orthorhombic AlIn2Ga3Tc36Sn6 (Cmm2) / ML-r²SCAN / formation energy -0.07 eV/atom